# Neural-network predictions for real and hypothetical materials

Calculations on monolayer MoSSe (Se side down) on Ru(0001) with ML-r2SCAN+rVV10 with HSE06 band edges (remark: this method failed a lab check) yield an electron barrier of 0.93 eV.

With ML-r²SCAN, we obtain for the (100) facet of scandium aluminum oxide ScAlO3 [C2/m] (from the bulk band edges) an ionization energy of 6.71 eV.